Calculated results with some random noise added

Formula, Symmetry, System, Theory, "0/-2 level, VBM-referenced [eV]"
monoclinic HfO2, P21/c, F_O-H_i complex, approximate HSE06, 5.73